Machine-learning estimates, not calculations

At the estimated HSE06 level, the nearest-neighbour configuration of the Ba_Si substitutional defect and a single C atom replacing N in beta-Si3N4 shows a fixed-charge binding energy for Ba_Si(-1) + C_N(0) → Ba_Si–C_N(-1) of 1.6 eV. At the ML-estimated HSE06 level, a complex of the Y-on-Al substitution and C on the O sublattice at nearest-neighbour separation in theta-Al2O3 shows a binding energy (positive if they attract) (C_O(-1) + Y_Al(0) → C_O–Y_Al(-1)) of 0 eV. According to ML-predicted HSE06, Al on In's site next to K on In's site in bixbyite In2O3 has a binding energy at E_F = the host's own trapped hole's level of 0.64 eV. According to ML-predicted HSE06, Ag at a site normally held by Zn in the first coordination shell of the Cu-on-Zn substitution in wurtzite ZnO (remark: shallow levels aren't counted) has a +1/0 ionization level above the VBM of 0.27 eV. According to ML-HSE06, a vacancy on the Hf sublattice paired with a single Fe atom replacing Hf at nearest-neighbour distance in monoclinic HfO2 has a binding energy (attraction positive) for Fe_Hf(-1) + v_Hf(-3) → Fe_Hf–v_Hf(-4) of -0.01 eV. At the ML-estimated HSE06 level, a nearest-neighbor pair of a Cr interstitial and B on the C site in C in Fd-3m (remark: shallow levels aren't counted) shows a transition level above valence band (+1/0) of 3.09 eV. At the ML-predicted HSE06 level, a F_i interstitial next to an O_i interstitial in α-quartz SiO2 in P3221 (remark: shallow levels aren't counted) shows a thermodynamic +1/0 level above the valence band of 0.61 eV. At the estimated HSE06 level, Se(i), q = +6 in La2O3 (hexagonal) shows a migration barrier of 2.44 eV. According to estimated HSE06, the 1NN complex of Ga at a site normally held by Si with a single Cd atom replacing Si in 4H-SiC has a binding energy evaluated at the valence band's top of 0.24 eV. According to ML-predicted HSE06, a complex of substitutional beryllium on the boron sublattice and a tungsten atom occupying a boron site in h-BN in P63/mmc has a binding energy (positive if they attract) (Be_B(-1) + W_B(+2) → Be_B–W_B(+1)) of 2.06 eV. According to surrogate HSE06, In substituting for Zr and Ti at a site normally held by Hf on neighbouring sites in Hf0.5Zr0.5O2 in hafnia's polar orthorhombic form, with Hf and Zr in alternate (001) planes has a reaction energy gain for In_Zr(0) + Ti_Hf(0) → In_Zr–Ti_Hf(0) of 0.2 eV. According to ML-predicted HSE06, Ca on Al's site next to interstitial N in wurtzite AlN has a binding energy for Ca_Al(-1) + N_i(-1) → Ca_Al–N_i(-2) of -0.19 eV. At the ML-predicted HSE06 level, Sb at a Ga site paired with an Y_Ga substitution in wurtzite GaN in P63mc shows a binding energy with pair and constituents neutral of 0.03 eV. According to estimated HSE06, the 1NN complex of O at an interstitial site with the Ta_In substitutional defect in crystalline InGaZnO4, with Ga and Zn ordered in rows has a charge-neutral pair binding energy of 2.41 eV. According to ML-HSE06, Cd on the Ce sublattice and one Na atom in place of a host Ce atom on neighbouring sites in fluorite CeO2 has a binding energy in the neutral charge state of 1.08 eV. According to ML-estimated HSE06, the Zn-on-In substitution and a single F interstitial side by side in zinc-blende InP in F-43m (remark: shallow levels aren't counted) has a transition level above valence band (0/-2) of 0.83 eV.